Estimated by a model fitted to DFT

Cu₂GeTe₃(121) [Imm2] grown on NbAu₂(10-10) [P6/mmm] by surrogate r2SCAN+rVV10 => work of interfacial separation 2.9 J/m^2
ZrGe₂(010) [Cmcm] grown on LaAlO₃(100) [Pm-3m] by surrogate r2SCAN+rVV10 (remark: this method failed a lab check: work of separation) => work of interfacial separation 2.2 J/m^2
YB₂(10-11) [P6/mmm] grown on MnPt(101) [P4/mmm] by surrogate r2SCAN+rVV10 => work of interfacial separation 2.9 J/m^2
K₂PtCl₄(111) [P4/mmm] grown on GaN(10-10) [P6₃mc] by surrogate r2SCAN+rVV10 => work of interfacial separation 0.5 J/m^2